Surrogate-model predictions

crystal  method  remark  work of separation [J/m^2]
Cmcm NbB(001) on P4/mbm Nb3B2(110)  ML-estimated r2SCAN+rVV10  -  5.74
AgMg(110) on a LaGaO3(100) substrate  ML-estimated r2SCAN+rVV10  this method failed a lab check: a work of adhesion's change between two substrates  1.36
Ni(111) on a NiSi2(111) substrate  ML-estimated r2SCAN+rVV10  this method has passed no lab check, and failed one on pairs that react  3.99
Sc5Ge3(0001) (P63/mcm) on AlP(111)A (F-43m)  ML-estimated r2SCAN+rVV10  this method failed a lab check: work of separation  2.37
Ag5SbS4(010) (Cmc21) on Ba2Bi2O5(10-1) (P21/c)  ML-estimated r2SCAN+rVV10  -  0.43
Im-3m Mo(111) on I41md TaP(103)  ML-estimated r2SCAN+rVV10  -  3.55
Nb6C5(110) (C2/m) on Sr2NI(0001) (R-3m)  ML-estimated r2SCAN+rVV10  this method failed a lab check: work of separation  0.59
HfO2(110) (Fm-3m) on AlPO4(10-10) (P3121)  ML-estimated r2SCAN+rVV10  -  1.74
TiSi(001) (Pnma) on Ba2Bi2O5(100) (P21/c)  ML-estimated r2SCAN+rVV10  this method failed a lab check: work of separation  1.41
NbRh3(110) (Pm-3m) on Hf2Ge(112) (I4/mcm)  ML-estimated r2SCAN+rVV10  -  4.81
Fm-3m TiC(100) on P42/ncm AuBr(001)  ML-estimated r2SCAN+rVV10  this method failed a lab check: work of separation  0.36
Ti2AlN(0001) (P63/mmc) on SnS(100) (Pnma)  ML-estimated r2SCAN+rVV10  this method failed a lab check: work of separation  3.06
HoTl(100) (Pm-3m) on RuAl(110) (Pm-3m)  ML-estimated r2SCAN+rVV10  -  3.36
YTaO4(001) (P2/c) on CuCl(100) (F-43m)  ML-estimated r2SCAN+rVV10  -  0.86
ScRh3(100) (Pm-3m) on CaI2(0001) (P-3m1)  ML-estimated r2SCAN+rVV10  this method failed a lab check: work of separation  0.63
Pnma ZrPtGe(001) on Pm-3m ScPd3(100)  ML-estimated r2SCAN+rVV10  -  3.36
Zr2N2S(0001) (P63/mmc) on SiC(100) (F-43m)  ML-estimated r2SCAN+rVV10  -  3.07
NbSe2(0001) (P63/mmc) on Au(111) (Fm-3m)  ML-estimated r2SCAN+rVV10  -  0.96
Mg3Sb2(0001) (P-3m1) on PbBr2(001) (Pnma)  ML-estimated r2SCAN+rVV10  -  0.63
P63/mmc AuSn(0001) on R-3m RbHoO2(10-14)  ML-estimated r2SCAN+rVV10  this method failed a lab check: work of separation  0.8
Cmcm FeAl6(001) on Fm-3m Pd(100)  ML-estimated r2SCAN+rVV10  -  5.01
Cmce Ga(111) on P6/mmm NbB2(11-20)  ML-estimated r2SCAN+rVV10  -  2.39
Ba2ZnSb2(110) (Ibam) on Ba2NF(01-12) (R-3m)  ML-estimated r2SCAN+rVV10  -  0.7
LaGa2(10-11) (P6/mmm) on FePd(001) (P4/mmm)  ML-estimated r2SCAN+rVV10  -  2.88